Surrogate-model predictions for materials that may not exist (not first-principles results):

## Sr7La6ZrGeO20 [C2/c]
ML-HSE06 hybrid DFT results
ε∞: 3.6

## Rh4Au3Ga [I4/mmm]
ML-DFT (PBEsol) results
K0: 217 GPa

## In2Zr5N3 [R-3m], (0001) surface
ML-r2SCAN meta-GGA results
E_vac − EF: 4.2 eV

## defect chalcopyrite zinc indium telluride
ML-r2SCAN+rVV10 results
isotopically pure average lattice thermal conductivity at 300 K (r2SCAN, BTE): 4 W m⁻¹ K⁻¹